* monolayer WSe2 on TiC(100): ML-r2SCAN+rVV10 with HSE06 band edges (remark: this method failed a lab check) Schottky barrier height for electrons 0.99 eV
* single-layer arsenene on a titanium(0001) electrode: ML-r2SCAN+rVV10 with HSE06 band edges (remark: this method failed a lab check) Schottky barrier height for electrons 1.14 eV
* single-layer molybdenum diselenide on a zinc(10-10) electrode: ML-r2SCAN+rVV10 with HSE06 band edges (remark: this method failed a lab check) Schottky barrier height for electrons 0.71 eV
* single-layer h-BN on a molybdenum(111) electrode: ML-r2SCAN+rVV10 with HSE06 band edges (remark: this method failed a lab check) Schottky barrier height for electrons 1.89 eV